We used a machine-learned model to estimate what the named method would give for every value below; these are not calculations or measurements. Some random noise has been added.

Estimated interface segregation energy (referenced to the dopant inside the semiconductor, negative if the best interface site attracts it) for an interface between VGe2 and Si(001) containing an extra Co atom between lattice sites (remark: an idealized interface) (surrogate r2SCAN): about -1.6 eV.
Property: interface segregation energy; system: the Y2Au (relaxed from COD 2018284)/Ge(001) interface with Bi at a site normally held by Ge (remark: an idealized interface); surrogate r2SCAN value: about -1.3 eV.
The segregation energy per dopant atom obtained with surrogate r2SCAN for an extra B atom between lattice sites at the boundary between Si(001) and a film of amorphous Zr0.9Al0.1O1.95 (remark: an idealized interface; a learned potential made the glass) is -2.53 eV.
Here the bulk-to-interface transfer energy (dopant energy at the best interface site minus that in the semiconductor) for the Zn-on-Ge substitution at the Au (fcc)/Ge(111) interface (remark: an idealized interface) is given by surrogate r2SCAN as -0.40 eV.
When an extra Ni atom between lattice sites at the interface that Si(001) forms with Gd (remark: an idealized interface) is treated with surrogate r2SCAN, the dopant segregation energy (best interface site relative to the semiconductor interior, negative if the interface is preferred) is about -2.4 eV.
Based on surrogate r2SCAN, the segregation energy per dopant atom for an interstitial Ag atom at the interface of FeB4 on Si(110) (remark: an idealized interface) is estimated at -1.82 eV.
Property: interface segregation energy; system: a single Bi atom replacing Si at the plane of contact between Nb3Sn and Si(001) (remark: an idealized interface); surrogate r2SCAN value: -1.71 eV.
Within surrogate r2SCAN, the segregation energy (energy change on moving the dopant from inside the semiconductor to its most stable interface site) for the amorphous Al0.7Ca0.3O1.35/SiGe3(001) interface with one Na atom in an interstitial position (remark: an idealized interface; a learned potential made the glass) comes to -2.1 eV.
With surrogate r2SCAN, the segregation energy (negative when the best interface site is more stable than a site inside the semiconductor) for an interface between TaC (rock salt) and Ge(110) containing the S-on-Ge substitution (remark: an idealized interface) is about -3.0 eV.
For an interstitial Hf atom at the buried interface of Hf2Ni (relaxed from COD 1524523)-covered Si(001) (remark: an idealized interface), we find the surrogate r2SCAN segregation energy (dopant energy at the best interface site minus that inside the semiconductor) to be -2.9 eV.
Evaluating the energy of segregation (dopant at the optimal interface site minus dopant in the semiconductor) for a single Zr interstitial at the buried interface of Nb-covered Si(001) (remark: an idealized interface) with surrogate r2SCAN gives -1.46 eV.
The surrogate r2SCAN number for the solute segregation energy (energy with the dopant at its preferred interface site less that with it in the semiconductor) of a single Mg atom replacing Si sitting between the CaAl2 film and the Si(111) surface (remark: an idealized interface) is -2.4 eV.
If you need the interface segregation energy (lowest-energy interface site minus semiconductor bulk site) for Zn on a host lattice site in the interfacial region of Be/SiGe(001) (remark: an idealized interface), surrogate r2SCAN gives -0.9 eV.
In surrogate r2SCAN, the best-site segregation energy (interface minus semiconductor interior) associated with one N atom in an interstitial position sitting between the Mo3Ge film and the Ge(001) surface (remark: an idealized interface) is -2.15 eV.
For the Hf_i defect where amorphous Zr0.6Tm0.4O1.54N0.17 meets Si(001) (remark: an idealized interface; a learned potential made the glass), surrogate r2SCAN gives the solute segregation energy (energy with the dopant at its preferred interface site less that with it in the semiconductor) as about -8.1 eV.
The predicted minimum segregation energy (interface minus semiconductor interior, at the most favourable site) for an interstitial Ni atom at the Si(111) face beneath a layer of Cd (hcp) (remark: an idealized interface), using surrogate r2SCAN, is -1.0 eV.
The surrogate r2SCAN bulk-to-interface transfer energy (dopant energy at the best interface site minus that in the semiconductor) for Ni at an interstitial site at the buried interface of amorphous Hf2La2O7-covered Si(001) (remark: an idealized interface; a learned potential made the glass) is -0.4 eV.
Turning to a single Hf interstitial at the plane of contact between RuO2 (rutile type) and Si(110) (remark: an idealized interface), the surrogate r2SCAN interface segregation energy (lowest-energy interface site minus semiconductor bulk site) amounts to about -3.8 eV.
